Estimates from a network trained on simulations for possibly hypothetical materials (not simulated directly):

Cs8Rb4Te6Se9S3 (P21/c)
functional: ML-r2SCAN+rVV10
average electron effective mass: 1.00 m₀